Values estimated by a neural network (not simulated directly)

[ML-DFT-r2SCAN] C3H8N4O2S (211) surface [P21/c, #14], from the bulk band edges: ionization energy = 6.13 eV
[ML-DFT-HSE06] Li2FeF4 [I41/amd], (001) surface, from the bulk band edges: ionization energy = 4.99 eV
[ML-DFT-HSE06] Ce6UO15 (0001) surface [P3m1, #156], from the bulk band edges: ionization energy = 7.59 eV
[ML-DFT-r2SCAN] La2MnO4 (010) surface [Cmce, #64], from the bulk band edges: ionization energy = 2.95 eV
[ML-r²SCAN+rVV10] platinum(IV) sulfide (100) surface [Pbca, #61], from the bulk band edges: ionization energy = 5.54 eV
[ML-DFT-HSE06] NaBa2WO4N (102) surface [P4mm, #99], from the bulk band edges: ionization energy = 4.66 eV
[ML-r²SCAN+U] LiMn4(PO4)3 (210) surface [Pnma, #62], from the bulk band edges: ionization energy = 6.17 eV
[ML-DFT-HSE06] C6H4F3N [P212121], (100) surface, from the bulk band edges: ionization energy = 6.89 eV